Estimates for ideal, clean interfaces

Within ML-r2SCAN+rVV10, I4/mmm In(101) on top of Fd-3m Si(111) (remark: this method failed a lab check: work of separation) is found to have a work of separation (WoS) of 1.69 J/m^2.
Within ML-r2SCAN+rVV10, Cmcm NiB(110) on top of P4/mmm TaRu(101) is found to have a work of separation (WoS) of 4.53 J/m^2.
Pnma Ca3SiO(001) on top of Cmce KO(110) was studied in ML-r2SCAN+rVV10, where its work of separation (WoS) equals 1.2 J/m^2.
Within ML-r2SCAN+rVV10, Pbca HfO2(010) on I4/mmm OsAl2(001) is found to have a work of separation (WoS) of 2.46 J/m^2.
Within ML-r2SCAN+rVV10, Fm-3m Ca(100) on P21/c Co2Al9(001) is found to have a work of separation (WoS) of 1.92 J/m^2.
Within ML-r2SCAN+rVV10, F-43m GaP(110) on top of Pna2_1 ZnGeN2(010) is found to have a work of separation (WoS) of 1.77 J/m^2.
Within ML-r2SCAN+rVV10, R-3c LaCuO3(10-14) on top of P6_422 TaSi2(10-10) is found to have a work of separation (WoS) of 3.75 J/m^2.
Within ML-r2SCAN+rVV10, Pmc2_1 ScAlN2(100) [wurtzite (11-20)] on top of P4_2/mnm MnF2(101) is found to have a work of separation (WoS) of 2.57 J/m^2.
Within ML-r2SCAN+rVV10, Fm-3m VN(100) on R-3m Pt2Te3(0001) is found to have a work of separation (WoS) of 0.72 J/m^2.
P63/mmc Zr(10-11) on I41/amd YSi2(103) was studied in ML-r2SCAN+rVV10, where its work of separation (WoS) equals 3.14 J/m^2.
Cmcm Nb2B3(010) on top of P6_3/mmc TiSe(10-10) was studied in ML-r2SCAN+rVV10, where its work of separation (WoS) equals 2.39 J/m^2.
Within ML-r2SCAN+rVV10, P-3m1 Ag2F(10-10) on P6/mmm ZrB2(11-20) is found to have a work of separation (WoS) of 3.15 J/m^2.
Within ML-r2SCAN+rVV10, Ni(001) bonded to NiSi2(110) (fluorite type) (remark: this method has passed no lab check, and failed one on pairs that react) is found to have an interfacial cleavage energy of 4.22 J/m^2.
Hf(0001) bonded to V-terminated V3Si(001) (A15 type) was studied in ML-r2SCAN+rVV10 (remark: this method has passed no lab check, and failed one on pairs that react), where its interfacial cleavage energy equals 3.94 J/m^2.
I4/mcm Ta2Ni(101) on top of Fd-3m Ge(100) was studied in ML-r2SCAN+rVV10 (remark: this method failed a lab check: work of separation), where its work of separation (WoS) equals 3.49 J/m^2.
Ca(001) bonded to Zr-terminated ZrB2(0001) (aluminium diboride type) was studied in ML-r2SCAN+rVV10 (remark: this method has passed no lab check, and failed one on pairs that react), where its interfacial cleavage energy equals 1.98 J/m^2.